Estimates for ideal, clean interfaces

ML-r2SCAN+rVV10 run on Rb2PtCl6(111) (Fm-3m)/NiCl2(0001) (R-3m) stack finished: work of separation = 0.2 J/m²